ML-r2SCAN shifted to the HSE06 gap + SOC gives NaH2SCl (space group Pmma) an Abbe number (ν_d) of 36.

ML-r2SCAN meta-GGA predicts that EuW13 (space group Fm-3c) has an average sound speed v_avg of 3.0 km s⁻¹.

ML-r2SCAN meta-GGA gives CaMnAl4 (space group P3m1) a magnetization of 0.01 T.

ML-r2SCAN meta-GGA predicts that Hf8Si2P14O55 (space group Pa-3) has a Δn of 0.00.

ML-r2SCAN meta-GGA predicts that Sr2Pd8P (space group Amm2) has a N(E_F) of 0.43 per eV per atom.

ML-r2SCAN and HSE06 predicts that SrIrSbO6 (space group R3) has a maximum longitudinal piezoelectric stress coefficient of 0.3 C/m2.

ML-r2SCAN meta-GGA predicts that TiCrCo (space group Amm2) has an elastic modulus c66 of 66 GPa.

ML-r2SCAN with HSE06 band edges predicts that NbPt2 on Ge(001) (remark: this method failed a lab check) has a barrier height Φ_Bp of 0.0 eV.

ML-r2SCAN meta-GGA predicts that MgTaOs2 (space group Fm-3m) has an average sound speed v_avg of 3.0 km s⁻¹.

ML-r2SCANh predicts that SrOs2O6 (space group Pnma) has a net magnetic moment μ of 0.00 μB per atom.

ML-r2SCAN meta-GGA gives YSc3Zn2Ir4 (space group Pbca) a perceptual lightness L* of 79.

ML-r2SCAN+U predicts that Ag3Cu8AuO6 (space group C2/m) has a conduction-band density-of-states effective mass of 2.0 m_e.

ML-r2SCAN+rVV10 predicts that Sc4RhSSe2 (space group P2/m) has a root-mean-square Fermi velocity of 3.2 ×10⁵ m/s.

ML-r2SCAN meta-GGA gives TiGaAl2 (space group Immm) a net magnetic moment μ of 0.00 μB per atom.

ML-r2SCAN meta-GGA predicts that Nb4ZnAu2 (space group I4mm) has an ε_2 at 0.75 eV excluding the intraband (Drude) term of 49.

ML-r2SCAN meta-GGA gives CaSnO3 (calcium metastannate) (space group Imma) a wavenumber of the highest-lying longitudinal polar phonon of 745 cm-1.

ML-r2SCAN shifted to the HSE06 gap predicts that Na2TmAsS4 (space group P2/m) has an ideal solar conversion efficiency of a 0.5 micron thick PV cell without phonon-assisted absorption of 9 %.

ML-r2SCAN meta-GGA predicts that PbIr2O6 (space group P21/m) has a Fermi-level spin polarization magnitude of 1 %.

ML-r2SCAN meta-GGA gives Sc2HfAl2C4 (space group R-3m) a volume per atom of 12 Å^3/atom.

ML-r2SCAN meta-GGA predicts that Mn2PdB (space group Cmcm) has an unscreened Drude plasma energy of 3.3 eV.

ML-r2SCAN meta-GGA predicts that GaAu3F12 (space group R-3c) has a B/G ratio of 2.3.

ML-r2SCAN+rVV10 predicts that F-43m SiGe(110)/F-43m ZnTe(110) has an interfacial dipole shift of 0.7 eV.

ML-r2SCAN meta-GGA predicts that Mn7PdN2 (space group P4/mmm) has an elastic modulus c33 of 260 GPa.

ML-r2SCAN+U predicts that CaMn2GaO6 (space group P1) (T = 300 K) has a heat-capacity-weighted mean anharmonic linewidth relative to frequency (%) of 1.9.